Surrogate-model predictions

We ran estimated HSE06 on the first-neighbour pair formed by As substituting for O and the Cu interstitial in monoclinic HfO2 in P21/c and found that its equilibrium binding energy at mid-gap is 1.05 eV. We ran ML-estimated HSE06 on N at an interstitial site adjacent to an extra H atom between lattice sites in wurtzite AlN and found that its pair binding energy (H_i(+1) + N_i(-1) → H_i–N_i(0)) is 2.5 eV. When one Na atom in an interstitial position adjacent to interstitial N in α-quartz SiO2 in P3221 is calculated with surrogate HSE06 (remark: shallow levels aren't counted), the +1/0 level, VBM-referenced is 2.59 eV. We ran ML-predicted HSE06 on one B atom in place of a host La atom and Hf occupying one Al site side by side in rhombohedral LaAlO3 (remark: shallow levels aren't counted) and found that its +1/-1 level, VBM-referenced is 4.29 eV. When Ca on Ga's site next to a vacancy of O in β-Ga2O3 is calculated with ML-HSE06, the pair binding energy at total charge +1 is 1.34 eV. When a complex of substitutional S on the Si sublattice and a Ni_i interstitial in diamond cubic Si in Fd-3m is calculated with ML-estimated HSE06, the charge-conserving binding energy for S_Si(0) + Ni_i(0) → S_Si–Ni_i(0) is 0.43 eV. When Cl on Si's site next to Si on C's site in 4H-SiC in P63mc is calculated with ML-HSE06 (remark: shallow levels aren't counted), the E_C − ε(+1/0) is 0.91 eV. We ran ML-estimated HSE06 on the Cr_i defect immediately neighbouring S substituting for O in bixbyite In2O3 and found that its association energy for S_O(+2) + Cr_i(+3) → S_O–Cr_i(+5) is -1.38 eV. When a nearest-neighbor pair of a missing N atom and Re in place of one Si atom in beta-Si3N4 is calculated with ML-predicted HSE06, the fixed-charge binding energy for Re_Si(+1) + v_N(0) → Re_Si–v_N(+1) is 2.12 eV. When an extra, interstitial fluorine atom beside tungsten substituting for scandium in cubic Sc2O3 in Ia-3 is calculated with ML-predicted HSE06, the association energy for W_Sc(0) + F_i(-1) → W_Sc–F_i(-1) is 0.22 eV. We ran ML-predicted HSE06 on S(i) in charge state +2 in Al2O3 (θ-phase) and found that its rate-limiting migration barrier is 0.8 eV. We ran ML-r2SCAN on interstitial Cu in the 0 charge state in BN in F-43m (zinc-blende) and found that its hopping barrier for long-range diffusion is 0.63 eV. When a nearest-neighbor pair of interstitial nickel and a vacancy on the nitrogen site in orthorhombic Si2N2O is calculated with ML-predicted HSE06 (remark: shallow levels aren't counted), the ε(-2/-3) referenced to the valence band edge is 6.48 eV. We ran ML-estimated HSE06 on the nearest-neighbour pair of Be occupying one Zn site and a single Li atom replacing Zn in wurtzite ZnO and found that its charge-conserving binding energy for Be_Zn(0) + Li_Zn(-1) → Be_Zn–Li_Zn(-1) is 0.03 eV. We ran ML-HSE06 on Ge_i with charge +4 in fluorite CaF2 and found that its hopping barrier for long-range diffusion is 2.38 eV. We ran ML-predicted r2SCAN on Ga(i) in charge state -1 in ZnTe in F-43m (zinc-blende) and found that its migration barrier is 0.88 eV.